Estimated by a model fitted to DFT

hexagonal La2O3, N-P pair (N_{O}–P_{O}) / ML-HSE06 (remark: shallow levels aren't counted) / transition level above valence band (+8/+6) 1.01 eV
alpha-quartz SiO2 in P3221, Al-Re pair (Al_{Si}–Re_{Si}) / surrogate HSE06 (remark: shallow levels aren't counted) / transition level above valence band (-1/-2) 7.26 eV
bixbyite In2O3 in Ia-3, Pt diffusing interstitially, q=0 / ML-predicted r2SCAN / migration barrier 1.47 eV
rock-salt ZrN in Fm-3m, Vac_{N}-mediated Re_{N} diffusion / ML-predicted r2SCAN / migration barrier 3.91 eV
cubic BN in F-43m, Ti-Fe pair (Ti_{B}–Fe_{i}) / ML-estimated HSE06 / binding energy (positive if they attract) (Ti_B(+1) + Fe_i(+2) → Ti_B–Fe_i(+3)) -1.07 eV
2H-WS2, Se-Se pair (Se_{S}–Se_{S}) / ML-HSE06 / binding energy (positive if they attract) (Fermi level at the conduction band's bottom) -0.1 eV
rutile (TiO2), Al-Ca pair (Al_{Ti}–Ca_{Ti}) / ML-estimated HSE06 / binding energy (positive if they attract) (Al_Ti(-1) + Ca_Ti(0) → Al_Ti–Ca_Ti(-1)) 0.54 eV
Si2N2O in Cmc21, Ga on O's site next to P on Si's site / surrogate HSE06 (remark: shallow levels aren't counted) / transition level above valence band (+2/+1) 1.34 eV
wurtzite AlN in P63mc, Te on N's site next to interstitial Cr / ML-estimated HSE06 / binding energy (positive if they attract) (Te_N(+1) + Cr_i(+1) → Te_N–Cr_i(+2)) -0.18 eV
alpha-Al2O3 in R-3c, interstitial Be next to interstitial H / ML-predicted HSE06 / binding energy (positive if they attract) (Be_i(+2) + H_i(+1) → Be_i–H_i(+3)) -0.45 eV
monoclinic ZrO2 in P21/c, Si on Zr's site next to interstitial vanadium (V, which isn't a vacancy) / surrogate HSE06 / binding energy (positive if they attract) (Si_Zr(0) + vanadium_i(0) → Si_Zr–vanadium_i(0)) 1.18 eV
zinc-blende CdTe in F-43m, Li-vacancy pair (Li_{Cd}–Vac_{Cd}) / ML-predicted HSE06 / binding energy (positive if they attract) (Li_Cd(-1) + v_Cd(0) → Li_Cd–v_Cd(-1)) 0.21 eV
cubic Y2O3 in Ia-3, Mo on Y's site next to interstitial N / ML-predicted HSE06 / binding energy (positive if they attract) (Mo_Y(+2) + N_i(+1) → Mo_Y–N_i(+3)) 0.37 eV
zinc-blende SiGe in F-43m, Au on Ge's site next to C on Si's site, an ordered alloy / surrogate HSE06 / binding energy (positive if they attract) (Au_Ge(-1) + C_Si(0) → Au_Ge–C_Si(-1)) 0.39 eV
GaAs in F-43m, Ni migration by the interstitial mechanism, zinc-blende, charge +2 / ML-predicted r2SCAN / migration barrier 0.69 eV
diamond cubic Si in Fd-3m, Pd-Pd pair (Pd_{Si}–Pd_{Si}) / ML-predicted HSE06 / binding energy (positive if they attract) (Pd_Si(+1) + Pd_Si(+1) → Pd_Si–Pd_Si(+2)) 0.89 eV
rhombohedral LaAlO3 in R-3c, Re on La's site next to Zn on Al's site / estimated HSE06 (remark: shallow levels aren't counted) / transition level above valence band (+4/+3) 0.01 eV
alpha-SnO in P4/nmm, Fe-Na pair (Fe_{i}–Na_{i}) / surrogate HSE06 (remark: shallow levels aren't counted) / transition level above valence band (+2/+1) 0.35 eV
monoclinic HfO2 in P21/c, H-Ni pair (H_{i}–Ni_{i}) / ML-HSE06 / binding energy (positive if they attract) (H_i(-1) + Ni_i(-1) → H_i–Ni_i(-2)) 0.22 eV
4H-SiC, Ga-Ge pair (Ga_{Si}–Ge_{C}) / surrogate HSE06 / binding energy (positive if they attract) (Ga_Si(-1) + Ge_C(+1) → Ga_Si–Ge_C(0)) 0.79 eV
beta-Si3N4 in P63/m, Ti-Zr pair (Ti_{Si}–Zr_{Si}) / estimated HSE06 (remark: shallow levels aren't counted) / transition level below conduction band (0/-1) 2.3 eV
monoclinic Ga2O3, vacancy-Mn pair (Vac_{O}–Mn_{i}) / surrogate HSE06 / binding energy (positive if they attract) (between neutral defects) 0.59 eV
tetragonal rutile SnO2, Se-vacancy pair (Se_{O}–Vac_{Sn}) / surrogate HSE06 / binding energy (positive if they attract) (Se_O(+2) + v_Sn(0) → Se_O–v_Sn(+2)) 5.76 eV
α-quartz GeO2 in P3121, Na-vacancy pair (Na_{Ge}–Vac_{Ge}) / ML-estimated HSE06 (remark: shallow levels aren't counted) / transition level above valence band (+1/0) 1.72 eV